Rough figures, taken from calculations and perturbed at random

With approximate HSE06, we obtain for nitrogen replacing an oxygen atom beside substitutional carbon on the oxygen sublattice in monoclinic HfO2 (remark: C_O–N_O(+7) may not be converged; the host may rearrange around C_O–N_O(+5); a level of C_O–N_O may be missing) a transition level above valence band (+7/+5) of 0.62 eV. Calculations on Ge on In's site next to Si on In's site in bixbyite In2O3 with approximate HSE06 yield a neutral complex dissociation energy of -0.29 eV.